Provenance: each value below was estimated by a machine-learned model emulating the named method, and none was calculated or measured. Some random noise has been added.

Within the ML-predicted HSE06 approximation, the complex binding energy (positive = bound) for neutral pair from neutral constituents for the F_i-Co_Ge associate in α-Ge takes the value 1.2 eV.
When a complex of a Cd dopant on an In site and a Na dopant on an In site in bixbyite In₂O₃ (Ia3̄) is treated with ML-predicted HSE06, the binding energy (positive if they attract) (between neutral defects) is 0.5 eV.
The value we adopt for the ML-predicted r2SCAN+rVV10 relaxed interfacial work of separation of a film of Ru (0001) on BaSO₄ (100) (baryte structure) with 8.4e14 atoms/cm² of hydrogen at the interface (remark: this method failed a lab check: a work of adhesion's change between two substrates) is 0.56 J m⁻².
The entry for the Ba_{C}-Cr_{C} associate in cubic diamond (C) records the ML-predicted HSE06 binding energy (positive if they attract) (between neutral defects) as 3.52 eV.
Checked the ML-predicted HSE06 binding energy (positive means attraction) for neutral defects for Bi on Cu's site next to Si on O's site in Cu2O (Pn-3m) and got about 1.7 eV.
In ML-predicted HSE06, the binding energy of the complex (energy released on pairing) for neutral pair from neutral constituents associated with the complex formed by a substitutional C impurity at the Ge site and a substitutional Pt impurity at the Si site in zinc-blende Si0.5Ge0.5 (chemically ordered alloy) is about 0.57 eV.
ML-predicted r²SCAN segregation energy (dopant energy at the best interface site minus that inside the semiconductor) for arsenic occupying one Ge site at the interface between ScSi (CrB type) and Ge (100) (remark: an idealized interface): -1.1 eV.
Within the ML-predicted r²SCAN approximation, the segregation energy (final minus initial energy as the dopant leaves the semiconductor interior for the best interface site) for the NiAl/Si (110) interface with fluorine at an interstitial site (remark: an idealized interface) takes the value -1.0 eV.
At the ML-predicted HSE06 level, the pairing energy for neutral defects (positive if bound) for the Ca_Cu-Fe_Cu associate in Cu2O (dicopper oxide) (Pn-3m) is about 1.0 eV.
Note that the ML-predicted HSE06 binding energy (isolated defects minus complex) for neutral defects for a complex of Y substituting for Ti and Na substituting for Ti in tetragonal SrTiO3 (I4/mcm) is about -1.3 eV.
System: a Mo–P defect pair (Moᵢ–P_O) in sinoite (Si₂N₂O); functional: ML-predicted HSE06; binding energy of the complex (energy released on pairing) for neutral defects: 4.73 eV.
Turning to HfO₂ (001) (baddeleyite structure) covered first with 12.0 atoms of sulfur per square nanometre and then with Ag (111) (remark: this method failed a lab check: a work of adhesion's change between two substrates), the ML-predicted r2SCAN+rVV10 impurity-modified work of separation amounts to about 0.3 J m⁻².
This section concerns Cd on Al's site next to Mo on La's site in rhombohedral LaAlO3 (R-3c), whose binding energy for neutral defects (> 0 is attractive) in ML-predicted HSE06 is 1.4 eV.
Method: ML-predicted r2SCAN+rVV10; property: interfacial work of separation (both surfaces relaxed, impurity retained by the one that binds it more strongly); structure: the Re (0001)/MoO₂ (010) (tugarinovite structure) boundary decorated with hydrogen at a coverage of 0.85 ML (remark: this method has passed no lab check, and failed one on pairs that react); value: 0.5 J m⁻².
Modelling the Pd (111)/Y₂SiO₅ (001) (X2 oxyorthosilicate structure) boundary decorated with 11.4 atoms/nm² of nitrogen (remark: this method failed a lab check: a work of adhesion's change between two substrates) with ML-predicted r2SCAN+rVV10, one finds that the work of adhesion (energy per area to part the interface into relaxed surfaces, leaving the impurity where the energy is lower) is 0.4 J m⁻².
For the CuZn (110)/CoSi (110) (FeSi structure) stack with phosphorus impurities at 1.0e15 cm⁻² between the layers (remark: this method has passed no lab check, and failed one on pairs that react), the relaxed separation work expected from ML-predicted r2SCAN+rVV10 is about 1.6 J m⁻².
Our ML-predicted r²SCAN estimate of the best-site segregation energy for the Ir₂Si/Ge (111) interface with substitutional boron (remark: an idealized interface) is -0.8 eV.
For one sulfur atom in place of a host Si atom at the SiGe (100) face beneath a layer of alpha-FeSi₂ (tetragonal) (remark: an idealized interface), the ML-predicted r²SCAN bulk-to-interface segregation energy is about -2.22 eV.
